Surrogate-model predictions

Calculations on the ZrSi$_2$(001)/MoB$_2$(10-11) interface with ML-estimated r²SCAN+rVV10 yield a work of separation of 3.74 J/m².